The following values are all machine-learning estimates of the named functional's results, rather than calculations or measurements. Some random noise has been added.

For one tungsten atom in an interstitial position located at the SiGe(110)/RhSi (FeSi type) boundary (remark: an idealized interface), the estimated r2SCAN solute segregation energy (energy with the dopant at its preferred interface site less that with it in the semiconductor) is -2.3 eV.
Estimated r2SCAN segregation energy (minimum dopant energy over interface sites minus its energy within the semiconductor) for the tantalum interstitial located at the SiGe(100)/Ti2AlC boundary (remark: an idealized interface): about -3.3 eV.
Within the estimated r2SCAN approximation, the relaxed work of separation (impurity left on the energetically preferred surface) for Ta(110) in contact with AlF3(01-12) across an interface containing fluorine at 1.00 monolayer coverage (remark: not checked against measurements) takes the value 0.80 J/m2.
Here the total binding energy for a vacancy with one Se and one Sb on neighbouring lattice sites in diamond cubic Si (#227) (remark: all defects neutral) is given by estimated HSE06 as 4.6 eV.
In this work, the binding energy Eb (neutral defects, isolated defects minus complex) for a substitutional bismuth impurity at the aluminum site next to a substitutional palladium impurity at the lanthanum site in rhombohedral perovskite AlLaO₃ at the estimated HSE06 level is 1.9 eV.
For the relaxed adhesion energy (work per area to split the interface, minimized over which surface keeps the impurity) for Cr(110) deposited over boron at 4.2 atoms per nm² on NbN(110) (remark: not checked against measurements), the estimated r2SCAN value is 4.37 J/m2.
The estimated HSE06 functional places the pair binding energy (neutral charge states, negative if unbound) for monolayer MoS2 containing an extra lithium atom on the monolayer and the niobium adatom as nearest neighbours at 2.1 eV.
